Calculated results with some random noise added

HfZrO4 (HZO) (Pc, #7), aluminum–fluorine defect pair (Al_Hf–F_O), an ordered alloy | approximate DFT-HSE06 | transition level ε(0/−) measured from the VBM 5.69 eV
alpha-Al2O3 (R-3c), C on O's site next to Ge on Al's site | approximate DFT-HSE06 | transition level ε(0/−) measured from the VBM 4.61 eV
4H-silicon carbide (P6_3mc, #186), boron–phosphorus defect pair (B_C–P_C) | approximate DFT-HSE06 | transition level ε(+/0) measured from the VBM 0.75 eV
InGaZnO4 (IGZO) (P2/m, #10), tungsten–vacancy defect pair (W_In–V_Ga), an ordered alloy | approximate DFT-HSE06 (remark: W_In–v_Ga(0) can rearrange into a lower defect; W_In–v_Ga can rearrange into a lower defect) | transition level ε(+/0) measured from the VBM 0.44 eV
monoclinic hafnium dioxide, carbon–zirconium defect pair (C_O–Zr_Hf) | approximate DFT-HSE06 | transition level ε(+/2−) measured from the VBM 3.07 eV
hexagonal La2O3 (P-3m1), Hf on La's site next to a vacancy of O | approximate DFT-HSE06 | transition level ε(+/2−) measured from the VBM 4.94 eV
zinc-blende GaAs (F-43m), Cu on Ga's site next to Si on As's site | approximate DFT-HSE06 (remark: Cu_Ga–Si_As can rearrange into a lower defect) | transition level ε(−/2−) measured from the VBM 0.4 eV
diamond cubic silicon (Fd-3m, #227), hydrogen–oxygen defect pair (H_i–O_i) | approximate DFT-HSE06 | transition level ε(+/−) measured from the VBM 1.52 eV
monoclinic zirconium oxide (P2_1/c, #14), magnesium–tantalum defect pair (Mg_Zr–Ta_Zr) | approximate DFT-HSE06 (remark: the host may rearrange around Mg_Zr–Ta_Zr(+1)) | transition level ε(+/−) measured from the VBM 0.9 eV
wurtzite gallium(III) nitride (P6_3mc, #186), tin–vacancy defect pair (Sn_Ga–V_N) | approximate DFT-HSE06 | transition level ε(+/0) measured from the VBM 2.55 eV
CaF2 (calcium fluoride) (Fm-3m, #225), oxygen–vacancy defect pair (O_F–V_F) | approximate DFT-HSE06 | transition level ε(0/−) measured from the VBM 8.21 eV
cuprite (dicopper oxide), sodium–hydrogen defect pair (Na_Cu–H_i) | approximate DFT-HSE06 (remark: Na_Cu–H_i(-1) is lower with its parts further apart) | transition level ε(0/−) measured from the VBM 1.41 eV
α-quartz SiO2 (P3221), Zr on Si's site next to a vacancy of O | approximate DFT-HSE06 (remark: Zr_Si–v_O(+2) may not be converged) | transition level ε(2+/0) measured from the VBM 2.98 eV
ZrSiO4 (zirconium orthosilicate) (I4_1/amd, #141), nitrogen–nitrogen defect pair (N_O–N_O) | approximate DFT-HSE06 | transition level ε(0/2−) measured from the VBM 2.98 eV
β-gallia (C2/m, #12), carbon–gallium defect pair (C_O–Ga_i) | approximate DFT-HSE06 (remark: C_O–Ga_i(+6) may not be converged) | transition level ε(6+/3+) measured from the VBM 1.9 eV
zircon-type hafnium orthosilicate, boron–silicon defect pair (B_Si–Si_Hf) | approximate DFT-HSE06 | transition level ε(2−/3−) measured from the VBM 6.05 eV
wurtzite AlN (P63mc), C on N's site next to Zr on Al's site | approximate DFT-HSE06 (remark: C_N–Zr_Al(+4) may not be converged) | transition level ε(4+/3+) measured from the VBM 0.13 eV
cassiterite (stannic oxide), antimony–vacancy defect pair (Sb_Sn–V_Sn) | approximate DFT-HSE06 (remark: the host may rearrange around Sb_Sn–v_Sn(0); Sb_Sn–v_Sn can rearrange into a lower defect) | transition level ε(0/2−) measured from the VBM 1.64 eV
zinc-blende ZnSe (F-43m), Li on Zn's site next to N on Se's site | approximate DFT-HSE06 (remark: the host may rearrange around Li_Zn–N_Se(+1)) | transition level ε(+/−) measured from the VBM -0.11 eV
cubic Y2O3 (Ia-3), Hf on Y's site next to a vacancy of O | approximate DFT-HSE06 (remark: at or just beyond a band edge in HSE06) | transition level ε(2−/3−) measured from the VBM 5.94 eV
zinc-blende GeSi, tin–vacancy defect pair (Sn_Ge–V_Ge), an ordered alloy | approximate DFT-HSE06 (remark: Sn_Ge–v_Ge(-1) can rearrange into a lower defect; Sn_Ge–v_Ge(-2) can rearrange into a lower defect) | transition level ε(−/2−) measured from the VBM 1.17 eV
β-silicon nitride, vacancy–hydrogen defect pair (V_Si–H_i) | approximate DFT-HSE06 (remark: the host may rearrange around v_Si–H_i(+1); the host may rearrange around v_Si–H_i(0)) | transition level ε(+/0) measured from the VBM 0.15 eV
bixbyite indium sesquioxide, nitrogen–zirconium defect pair (N_O–Zr_In) | approximate DFT-HSE06 (remark: N_O–Zr_In(+5) may not be converged; N_O–Zr_In(+3) has rearranged away from the named sites) | transition level ε(5+/3+) measured from the VBM 0.82 eV
C (Fd-3m), O on C's site next to S on C's site | approximate DFT-HSE06 (remark: O_C–S_C(0) has rearranged away from the named sites) | transition level ε(+/0) measured from the VBM 1.49 eV